Properties predicted by machine learning for possibly hypothetical materials (not calculations)

Crystal, Space group, Case, Functional, Remark, Valence band maximum below the vacuum level [eV]
Rb8Cu5Ag7Te7S3, P-1, "(21-1) surface, from the bulk band edges", ML-HSE, -, 4.23
trigonal Rb3RuO5 (rubidium ruthenium oxide), "P3121, No. 152", "(10-12) facet, from the bulk band edges", ML-r²SCAN, -, 3.60
S2SiO5, Fddd, "(011) surface, from the bulk band edges", ML-r2SCAN+U, -, 7.69
triclinic N7H12Li2O11S(001) surface, "P-1, No. 2", from the bulk band edges, ML-HSE, -, 7.05
orthorhombic BaYCuTe3 (barium yttrium copper telluride), "Cmcm, No. 63", "(110) facet, from the bulk band edges", ML-r2SCAN+rVV10, -, 4.49
monoclinic CsCuSiS3(112) surface, "C2/m, No. 12", from the bulk band edges, ML-HSE, -, 5.47
Ni2LaSbO6, R-3, "(01-12) surface, from the bulk band edges", ML-r²SCAN, -, 5.57
trigonal BaZn(SO4)2(11-22) surface, "P-3, No. 147", from the bulk band edges, ML-HSE, -, 8.95
monoclinic Ba2CaTeO6(10-1) surface, "P2, No. 3", from the bulk band edges, ML-r²SCAN, -, 5.55
orthorhombic Ba3CaSi2 (barium calcium silicide), "Ibam, No. 72", "(011) facet, from the bulk band edges", ML-r²SCAN, -, 2.52
orthorhombic Cd3SSe2(100) surface, "Fdd2, No. 43", from the bulk band edges, ML-r2SCAN+rVV10, -, 6.08
monoclinic Cu10Hg3Mg2Sn5S20(111) surface, "C2, No. 5", from the bulk band edges, ML-HSE, -, 5.75
Ba3MgTa2O9, P-3m1, "(01-12) surface, from the bulk band edges", ML-r²SCAN, -, 5.77
trigonal Na14Mn2O9 (sodium manganese oxide), "P-3, No. 147", "(0001) facet, from the bulk band edges", ML-HSE, -, 2.70
tetragonal zirconium silicate(001) surface, "I41/a, No. 88", from the bulk band edges, ML-HSE, -, 8.72
tetragonal thallium indium ditelluride(112) surface, "I4/mcm, No. 140", from the bulk band edges, ML-HSE, -, 5.12
monoclinic C3H3O3F4(101) surface, "P21/c, No. 14", from the bulk band edges, ML-HSE, -, 9.15
AgNbO3, R-3, "(11-26) surface, from the bulk band edges", ML-HSE, -, 7.38
monoclinic Ca2CoSi2O7(010) surface, "C2/c, No. 15", from the bulk band edges, ML-HSE, -, 5.46
Ac3ScN4, R-3m, "(01-18) surface, from the bulk band edges", ML-r²SCAN, -, 2.53
Tb2SiO5, P21/c, "(10-1) surface, from the bulk band edges", ML-r²SCAN, 4f levels left out, 6.89
SbTeSe4, P-1, "(100) surface, from the bulk band edges", ML-r2SCAN+rVV10, -, 5.18
tetragonal InSb2Al(001) surface, "I-42d, No. 122", from the bulk band edges, ML-r²SCAN, -, 4.87
monoclinic Mg2CrNbO6 (magnesium chromium niobium oxide), "P21/c, No. 14", "(10-1) facet, from the bulk band edges", ML-r2SCAN+U, -, 6.03